Machine-learning estimates, not calculations

Crystal  Functional  Remark  Work of separation [J/m2]
tetragonal Nb₃Si₂(100)/orthorhombic InI(001) junction  ML-r²SCAN+rVV10  this method failed a lab check: work of separation  1.63
P4/nmm HfSiS(001) on Fm-3m ScS(100)  ML-r²SCAN+rVV10  -  1.41
Fd-3m Pd13Te3(100) on I41md TaAs(001)  ML-r²SCAN+rVV10  -  4.11
I4/mmm Gd2BiO2(103) on Pnma BiCuS2(001)  ML-r²SCAN+rVV10  this method failed a lab check: work of separation  1.01